These calculated values have been blurred a little, so none is exact

1. α-quartz SiO2, K atom at an interstitial site beside Al on the Si site: approximate HSE06 thermodynamic +1/0 level above the valence band 1.37 eV
2. monoclinic HfO2, vacant O site and Nb substituting for Hf side by side: approximate HSE06 -1/-2 level, VBM-referenced 5.75 eV
3. alpha-Al2O3 (R-3c), Ga on Al's site next to interstitial O: approximate HSE06 transition level above valence band (+1/0) 1.24 eV
4. m-ZrO2, silicon replacing a zirconium atom beside a Ca_Zr substitution: approximate HSE06 (remark: the host may rearrange around Ca_Zr–Si_Zr(0)) transition level above valence band (0/-2) 1.73 eV
5. sinoite (Si2N2O), P occupying one Si site and P at a site normally held by Si side by side: approximate HSE06 ε(+2/0) above the valence band maximum 3.61 eV
6. Hf0.5Zr0.5O2 in hafnia's polar orthorhombic form, with Hf and Zr in alternate (001) planes, Y on the Zr sublattice directly beside a single N atom replacing O: approximate HSE06 transition level above valence band (0/-2) 2.04 eV
7. β-Ga2O3, Cl on the O sublattice as a nearest neighbour of substitutional Mg on the Ga site: approximate HSE06 +1/0 ionization level above the VBM 0.56 eV
8. C (Fd-3m), first-neighbour pair formed by the C_i defect and the Be_C substitutional defect: approximate HSE06 (remark: Be_C–C_i(0) has rearranged away from the named sites) ε(0/-2) − E_V 3.91 eV
9. 4H-SiC (P63mc), first-neighbour pair formed by F on the C sublattice and Ge substituting for Si: approximate HSE06 transition level for 0/-1 relative to the VBM 2.87 eV
10. h-BN (P63/mmc), N monovacancy and the B_N substitutional defect side by side: approximate HSE06 (remark: B_N–v_N(-2) has rearranged away from the named sites; B_N–v_N(-3) has rearranged away from the named sites; B_N–v_N(-3) may not be converged; at or just beyond a band edge in HSE06) transition level above valence band (-2/-3) 5.62 eV
11. wurtzite AlN (P63mc), nearest-neighbor pair of a Zn atom occupying an Al site and Li at an Al site: approximate HSE06 +1/0 ionization level above the VBM 0.82 eV
12. beta-Si3N4, nearest-neighbour configuration of O at a site normally held by N and a single Si atom replacing N: approximate HSE06 (remark: some electrons of O_N–Si_N(-4) may be the host's own; O_N–Si_N(-4) may not be converged) thermodynamic -2/-4 level above the valence band 5.53 eV